{"compound": "β-(Al₀.₇₅In₀.₂₅)₂O₃/β-(Al₀.₇₅Ga₀.₂₅)₂O₃ heterostructure, pseudomorphic on β-Ga₂O₃(001)", "method": "an ML model of a dielectric-dependent hybrid + spin-orbit coupling", "remark": "this method failed a lab check", "hole barrier from the first layer into the second [eV]": 0.0}
{"compound": "β-AlInO₃/β-Al₀.₅In₀.₅GaO₃ heterostructure, pseudomorphic on β-Ga₂O₃(001)", "method": "an ML model of a dielectric-dependent hybrid + spin-orbit coupling", "remark": "this method failed a lab check", "hole barrier from the first layer into the second [eV]": -0.1}
{"compound": "AgTa₀.₂₅Nb₀.₇₅O₃/KNb₀.₅Sb₀.₅O₃ heterostructure, pseudomorphic on BiScO₃(001)", "method": "an ML model of a dielectric-dependent hybrid + spin-orbit coupling", "remark": "this method failed a lab check", "hole barrier from the first layer into the second [eV]": 1.0}
{"compound": "β-Al₀.₅In₀.₅GaO₃/β-(Al₀.₁₂₅Ga₀.₈₇₅)₂O₃ heterostructure, pseudomorphic on β-Al₁.₂₅Ga₀.₇₅O₃(010)", "method": "an ML model of a dielectric-dependent hybrid + spin-orbit coupling", "remark": "this method failed a lab check", "hole barrier from the first layer into the second [eV]": 0.3}
{"compound": "YScO₃/K₀.₅Na₀.₅NbO₃ heterostructure, pseudomorphic on KSbO₃(001)", "method": "an ML model of a dielectric-dependent hybrid + spin-orbit coupling", "remark": "this method failed a lab check", "hole barrier from the first layer into the second [eV]": -0.1}
{"compound": "β-Al0.75In0.5Ga0.75O3/β-In0.25Ga1.75O3 on β-Al1.5In0.25Ga0.25O3(001)", "method": "an ML model of a dielectric-dependent hybrid + spin-orbit coupling", "remark": "this method failed a lab check", "hole barrier from the first layer into the second [eV]": 0.1}
{"compound": "Sr₀.₅Pb₀.₅TiO₃/NaSbO₃ heterostructure, pseudomorphic on NdScO₃(001)", "method": "an ML model of a dielectric-dependent hybrid + spin-orbit coupling", "remark": "this method failed a lab check", "hole barrier from the first layer into the second [eV]": 1.6}
{"compound": "La₀.₅Bi₀.₅YO₃/NaTaO₃ heterostructure, pseudomorphic on LaAl₀.₇₅Ga₀.₂₅O₃(001)", "method": "an ML model of a dielectric-dependent hybrid + spin-orbit coupling", "remark": "this method failed a lab check", "hole barrier from the first layer into the second [eV]": 1.5}
{"compound": "BiLuO₃/Ba₀.₅Pb₀.₅ZrO₃ heterostructure, pseudomorphic on SrHf₀.₅Sn₀.₅O₃(001)", "method": "an ML model of a dielectric-dependent hybrid + spin-orbit coupling", "remark": "this method failed a lab check", "hole barrier from the first layer into the second [eV]": 0.4}
{"compound": "β-(Sc₀.₃₇₅Lu₀.₆₂₅)₂O₃/β-(Al₀.₂₅Ga₀.₇₅)₂O₃ heterostructure, pseudomorphic on β-Al₀.₅In₀.₂₅Ga₁.₂₅O₃(2̄01)", "method": "an ML model of a dielectric-dependent hybrid + spin-orbit coupling", "remark": "this method failed a lab check", "hole barrier from the first layer into the second [eV]": 0.7}
{"compound": "BaZr₀.₅Ti₀.₅O₃/SrSnO₃ heterostructure, pseudomorphic on AgTa₀.₂₅Nb₀.₇₅O₃(001)", "method": "an ML model of a dielectric-dependent hybrid + spin-orbit coupling", "remark": "this method failed a lab check", "hole barrier from the first layer into the second [eV]": 0.7}
{"compound": "β-Al₀.₂₅In₀.₂₅Ga₁.₅O₃/β-AlIn₀.₂₅Ga₀.₇₅O₃ heterostructure, pseudomorphic on β-Al₀.₅Ga₁.₅O₃(001)", "method": "an ML model of a dielectric-dependent hybrid + spin-orbit coupling", "remark": "this method failed a lab check", "hole barrier from the first layer into the second [eV]": 0.2}
{"compound": "SrTiO3/LaAl0.25Sc0.75O3 on BaHf0.25Ti0.75O3(001)", "method": "an ML model of a dielectric-dependent hybrid + spin-orbit coupling", "remark": "this method failed a lab check", "hole barrier from the first layer into the second [eV]": 0.4}
{"compound": "KNbO₃/BaSn₀.₂₅Ti₀.₇₅O₃ heterostructure, pseudomorphic on SrTiO₃(001)", "method": "an ML model of a dielectric-dependent hybrid + spin-orbit coupling", "remark": "this method failed a lab check", "hole barrier from the first layer into the second [eV]": 0.0}
{"compound": "β-Al0.5In0.25Ga1.25O3/β-Al0.75Ga1.25O3 on β-Al0.5Ga1.5O3(−201)", "method": "an ML model of a dielectric-dependent hybrid + spin-orbit coupling", "remark": "this method failed a lab check", "hole barrier from the first layer into the second [eV]": 0.3}
{"compound": "AgSbO₃/K₀.₅Ag₀.₅TaO₃ heterostructure, pseudomorphic on SrTiO₃(001)", "method": "an ML model of a dielectric-dependent hybrid + spin-orbit coupling", "remark": "this method failed a lab check", "hole barrier from the first layer into the second [eV]": 0.4}
{"compound": "β-AlIn₀.₅Ga₀.₅O₃/β-(In₀.₁₂₅Ga₀.₈₇₅)₂O₃ heterostructure, pseudomorphic on β-AlIn₀.₂₅Ga₀.₇₅O₃(2̄01)", "method": "an ML model of a dielectric-dependent hybrid + spin-orbit coupling", "remark": "this method failed a lab check", "hole barrier from the first layer into the second [eV]": 0.1}
{"compound": "β-Al₀.₅In₀.₅GaO₃/β-Al₀.₅In₀.₂₅Ga₁.₂₅O₃ heterostructure, pseudomorphic on β-Al₀.₅Ga₁.₅O₃(001)", "method": "an ML model of a dielectric-dependent hybrid + spin-orbit coupling", "remark": "this method failed a lab check", "hole barrier from the first layer into the second [eV]": 0.2}
{"compound": "SrGeO₃/LaAlO₃ heterostructure, pseudomorphic on KNbO₃(001)", "method": "an ML model of a dielectric-dependent hybrid + spin-orbit coupling", "remark": "this method failed a lab check", "hole barrier from the first layer into the second [eV]": 0.0}
{"compound": "La0.5Bi0.5ScO3/Ba0.5Sr0.5TiO3 on Ca0.5Pb0.5Zr0.5Hf0.5O3(001)", "method": "an ML model of a dielectric-dependent hybrid + spin-orbit coupling", "remark": "this method failed a lab check", "hole barrier from the first layer into the second [eV]": 0.5}
{"compound": "β-Al₀.₅In₀.₅GaO₃/β-AlGaO₃ heterostructure, pseudomorphic on β-Al₀.₇₅In₀.₅Ga₀.₇₅O₃(001)", "method": "an ML model of a dielectric-dependent hybrid + spin-orbit coupling", "remark": "this method failed a lab check", "hole barrier from the first layer into the second [eV]": 0.3}
{"compound": "AgTaO₃/PbZrO₃ heterostructure, pseudomorphic on K₀.₅Ag₀.₅Nb₀.₇₅Sb₀.₂₅O₃(001)", "method": "an ML model of a dielectric-dependent hybrid + spin-orbit coupling", "remark": "this method failed a lab check", "hole barrier from the first layer into the second [eV]": -0.3}
{"compound": "AgTa₀.₅Nb₀.₅O₃/PbGeO₃ heterostructure, pseudomorphic on BaZrO₃(001)", "method": "an ML model of a dielectric-dependent hybrid + spin-orbit coupling", "remark": "this method failed a lab check", "hole barrier from the first layer into the second [eV]": -0.1}
{"compound": "LaGaO3/Ba0.5Ca0.5HfO3 on NdScO3(001)", "method": "an ML model of a dielectric-dependent hybrid + spin-orbit coupling", "remark": "this method failed a lab check", "hole barrier from the first layer into the second [eV]": 0.5}
{"compound": "LaLu₀.₇₅Y₀.₂₅O₃/BaHf₀.₇₅Sn₀.₂₅O₃ heterostructure, pseudomorphic on Ba₀.₅Pb₀.₅SnO₃(001)", "method": "an ML model of a dielectric-dependent hybrid + spin-orbit coupling", "remark": "this method failed a lab check", "hole barrier from the first layer into the second [eV]": 0.8}
{"compound": "KTaO₃/PbZrO₃ heterostructure, pseudomorphic on BiAl₀.₇₅Sc₀.₂₅O₃(001)", "method": "an ML model of a dielectric-dependent hybrid + spin-orbit coupling", "remark": "this method failed a lab check", "hole barrier from the first layer into the second [eV]": -1.3}
{"compound": "BiAl₀.₂₅Lu₀.₇₅O₃/CaSnO₃ heterostructure, pseudomorphic on PrScO₃(001)", "method": "an ML model of a dielectric-dependent hybrid + spin-orbit coupling", "remark": "this method failed a lab check", "hole barrier from the first layer into the second [eV]": 1.7}
{"compound": "β-Ga₂O₃/β-(Al₀.₇₅In₀.₂₅)₂O₃ heterostructure, pseudomorphic on β-In₀.₅Ga₁.₅O₃(010)", "method": "an ML model of a dielectric-dependent hybrid + spin-orbit coupling", "remark": "this method failed a lab check", "hole barrier from the first layer into the second [eV]": 0.3}
{"compound": "β-AlGaO₃/β-(Al₀.₇₅Ga₀.₂₅)₂O₃ heterostructure, pseudomorphic on β-Ga₂O₃(2̄01)", "method": "an ML model of a dielectric-dependent hybrid + spin-orbit coupling", "remark": "this method failed a lab check", "hole barrier from the first layer into the second [eV]": 0.2}
{"compound": "β-(Al₀.₆₂₅Ga₀.₃₇₅)₂O₃/β-Al₁.₅In₀.₂₅Ga₀.₂₅O₃ heterostructure, pseudomorphic on β-Al₁.₂₅In₀.₅Ga₀.₂₅O₃(001)", "method": "an ML model of a dielectric-dependent hybrid + spin-orbit coupling", "remark": "this method failed a lab check", "hole barrier from the first layer into the second [eV]": 0.1}
{"compound": "β-Al₀.₂₅In₀.₅Ga₁.₂₅O₃/β-Al₀.₇₅In₀.₅Ga₀.₇₅O₃ heterostructure, pseudomorphic on β-Al₁.₂₅Ga₀.₇₅O₃(001)", "method": "an ML model of a dielectric-dependent hybrid + spin-orbit coupling", "remark": "this method failed a lab check", "hole barrier from the first layer into the second [eV]": 0.1}
{"compound": "YGaO3/CaZrO3 on KNbO3(001)", "method": "an ML model of a dielectric-dependent hybrid + spin-orbit coupling", "remark": "this method failed a lab check", "hole barrier from the first layer into the second [eV]": 0.4}